Machine-learning estimates, not calculations

formula	theory	work of separation [J/m²]
enargite-type copper selenophosphate (110) covered by rock-salt cadmium oxide (100)	ML-estimated r2SCAN+rVV10	0.49